None of the values below was calculated or measured; each is a machine-learned estimate of what the named method would yield. Some random noise has been added.

We report the ML-r2SCAN segregation energy per atom (most stable interface position minus a position inside the semiconductor) for Ga substituting for Si at the plane of contact between PdGa and Si(001) (remark: an idealized interface) as -0.65 eV.
The ML-HSE06 result for the interstitial detachment energy (cost of moving the added interstitial far from the cluster, all species neutral) of germanium containing an interstitial Ta atom attached to a vacancy whose nearest neighbours include two Zn is about 2.38 eV.
If ML-r2SCAN+rVV10 is used for a layer of In(101) on a substrate of HfSiO4(101) (zircon structure) with 11.4 atoms of Cl per square nanometre sandwiched between them (remark: this method failed a lab check: a work of adhesion's change between two substrates), the resulting interfacial work of separation is 0.9 J/m2.
The work of separation for the Cu(001)/Ta3N5(110) (pseudobrookite structure) interface after the addition of 9.8e14 S atoms per square centimetre (remark: not checked against measurements), according to ML-r2SCAN, is 0.1 J/m2.
[ML-HSE06] The complex binding energy (sum of the two neutral formation energies minus that of the neutral pair) for substitutional Sn on the Si site next to substitutional Sr on the Si site in Si (Fd-3m) is about 0.6 eV.
As for the Zn_Si substitutional defect at the Si(001) face beneath a layer of TaNi3 (remark: an idealized interface), the minimum segregation energy (interface minus semiconductor interior, at the most favourable site) with ML-r2SCAN comes out at -1.9 eV.
According to ML-HSE06, the complex binding energy (sum of the two neutral formation energies minus that of the neutral pair) for the Sn_La substitutional defect immediately neighbouring Au substituting for La in hexagonal La2O3 equals about 3.9 eV.
With ML-r2SCAN, the best-site segregation energy for the Au_i defect at the boundary between Si(001) and a film of Pd2B (remark: an idealized interface) is -2.0 eV.
The interfacial work of separation (both surfaces relaxed, impurity retained by the one that binds it more strongly) that ML-r2SCAN+rVV10 assigns to the Co(0001)/BaO(001) (rock salt structure) interface after the addition of an amount of S equivalent to 0.60 ML (remark: this method failed a lab check: a work of adhesion's change between two substrates) is 0.60 J/m2.
The neutral complex binding energy obtained with ML-HSE06 for a defect pair in SiGe (F-43m) with one Cr atom in place of a host Ge atom next to an interstitial Zn atom is 2.13 eV.
This section concerns the first-neighbour pair formed by a vacancy on the O sublattice and one Ni atom in place of a host In atom in bixbyite In2O3, whose neutral-state binding energy in ML-HSE06 is 1.1 eV.
